Estimates for ideal, clean interfaces

Compound, Functional, Remark, Result
copper germanide (001)/Ti2GaC(0001), estimated r²SCAN+rVV10, -, work of separation per unit area 4.1 J m-2
Fd-3m LiGa(110) on Cmcm KCuO2(110), estimated r²SCAN+rVV10, this method failed a lab check: work of separation, work of separation per unit area 1.5 J m-2
antimony trisulfide (100)/InGaP2(100) [zincblende (110)], estimated r²SCAN+rVV10, -, work of separation per unit area 0.4 J m-2
ruthenium(10-11)/cubic germanium telluride (111), estimated r²SCAN+rVV10, this method failed a lab check: work of separation, work of separation per unit area 2.8 J m-2
KDyS2(10-14)/barium stannate (100), estimated r²SCAN+rVV10, -, work of separation per unit area 1.8 J m-2
I-4 Cu2ZnGeTe4(001) on Fm-3m GeTe(100), estimated r²SCAN+rVV10, -, work of separation per unit area 0.8 J m-2
P-3m1 Ti2O(01-11) on P4/mbm Mo3B2(100), estimated r²SCAN+rVV10, -, work of separation per unit area 4.1 J m-2
aluminum(111)/Ba3Nb2O8(0001), estimated r²SCAN+rVV10, this method failed a lab check: work of separation, work of separation per unit area 0.3 J m-2
Ba2NF(10-14)/cubic cadmium sulfide (110), estimated r²SCAN+rVV10, -, work of separation per unit area 0.9 J m-2
titanium dioxide (110) (P42/mnm)/magnesium hydride (100), estimated r²SCAN+rVV10, -, work of separation per unit area 1 J m-2
Cu2CdGeTe4(001)/hafnium silicate (110), estimated r²SCAN+rVV10, -, work of separation per unit area 0.3 J m-2
potassium bromate (11-20)/neodymium orthoborate (100), estimated r²SCAN+rVV10, -, work of separation per unit area 0.9 J m-2
SrSn2As2(0001)/Pd3B(010), estimated r²SCAN+rVV10, -, work of separation per unit area 1.8 J m-2
titanium monoxide (201)/thallium bromide (110), estimated r²SCAN+rVV10, this method failed a lab check: work of separation, work of separation per unit area 0.9 J m-2
aluminum(100)/nickel nitride (10-11), estimated r²SCAN+rVV10, -, work of separation per unit area 4.5 J m-2
Ti2GaC(0001)/dirhodium phosphide (111), estimated r²SCAN+rVV10, -, work of separation per unit area 4.4 J m-2
vanadium nitride (100)/barium orthoplumbate (001), estimated r²SCAN+rVV10, this method failed a lab check: work of separation, work of separation per unit area 1.3 J m-2
V3B4(110)/scandium trialuminide (100), estimated r²SCAN+rVV10, -, work of separation per unit area 3.2 J m-2
P-3m1 Hf2N2S(0001) on Fm-3m Rb2Te(111), estimated r²SCAN+rVV10, -, work of separation per unit area 0.3 J m-2
Nb2AlC(0001)/iron rhodium (110), estimated r²SCAN+rVV10, -, work of separation per unit area 4.7 J m-2
zirconium disilicide (010)/CZTSe(001), estimated r²SCAN+rVV10, this method failed a lab check: work of separation, work of separation per unit area 2.6 J m-2
R-3c GaF3(11-20) on I-42d ZnSnAs2(110), estimated r²SCAN+rVV10, -, work of separation per unit area 0.5 J m-2
Pd(001) on Ga2O3(11−20) (corundum structure), estimated r²SCAN+rVV10, this method failed a lab check: a work of adhesion's change between two substrates, interface separation energy 1.4 J m-2
I4/mmm ZrH2(101) on Pnnm PtGe2(110), estimated r²SCAN+rVV10, -, work of separation per unit area 1.8 J m-2